Calculated results with some random noise added

compound; symmetry; case; theory; remark; result
3C-SiC; F-43m; B on C's site next to B on C's site; approximate DFT-HSE06; -; binding energy of the complex ((B_C-B_C)^{0} formed from B_C^{0} + B_C^{0}, isolated defects minus complex) 1.46 eV
InGaZnO4; #10; tungsten-oxygen pair (W_In–O_i), an ordered alloy; approximate DFT-HSE06; the host may rearrange around W_In–O_i(0); binding energy of the complex (neutral defects, isolated defects minus complex) 2.29 eV
hexagonal GaN; -; indium-indium pair (In_Ga–In_Ga); approximate DFT-HSE06; -; binding energy of the complex (E_F = E_v + E_g/2, isolated defects minus complex) -0.16 eV
C-type Sc2O3; -; nitrogen-nitrogen pair (N_O–N_O); approximate DFT-HSE06; -; binding energy of the complex ((N_O-N_O)^{2-} formed from N_O^{-} + N_O^{-}, isolated defects minus complex) -0.38 eV